ML estimates for real and hypothetical materials (not first-principles results)

| formula | symmetry | functional | result |
|---|---|---|---|
| Ba2PdMgIn4 | Amm2 | ML-DFT (r2SCAN) | root-mean-square Fermi velocity 5.39 ×10⁵ m/s |
| Ti2VMn | F-43m | ML-DFT (r2SCAN) | ε_2 at 0.75 eV excluding the intraband (Drude) term 37.4 |
| Mg9Sc4B3Rh2 | Pbam | ML-DFT (r2SCAN) | hyperbolic bandwidth 0.000 eV |
| Ba4IrAg3 | Pm | ML-DFT (r2SCAN) | product of resistivity and electron mean free path along the least favourable axis 46.0 ×10⁻¹⁶ Ω m² |